Task: estimate the ML-r²SCAN result for a dilute Pd solute in W [Im-3m].
Answer: heat of solution from its element 1.5 eV

Q: What does ML-r²SCAN+rVV10 give for Al0.44Hf0.4Mg0.16Ox glass (remark: a learned potential made the glass)?
A: The formation energy is -3.4 eV/atom.

Task: estimate the ML model of a dielectric-dependent hybrid + SOC result for the SrTiO3/NaTaO3 interface grown on BaTiO3(001) (remark: this method failed a lab check).
Answer: hole barrier from the first layer into the second 0.4 eV

Task: estimate the ML-r²SCAN with HSE06's shift result for Zn0.77Si0.12Zr0.08Ta0.03Ox glass (remark: a learned potential made the glass; this method failed a lab check).
Answer: estimated Tauc gap 3.2 eV